Learned estimates of DFT results for known or invented materials (not first-principles results):

Crystal & Symmetry & Theory & DOS at the Fermi level [per eV per atom] \\
\hline
CaCu2MgSb2 & No. 194 & ML-DFT (r2SCAN) & 0.09 \\
B3Cr5 & No. 140 & ML-DFT (r2SCAN) & 0.7 \\
CoLa2Mg3 & No. 123 & ML-DFT (r2SCAN) & 0.7 \\
ordered Hf0.2Zr0.8Ta0.4Nb0.6Al6 & No. 107 & ML-DFT-PBEsol & 0.26 \\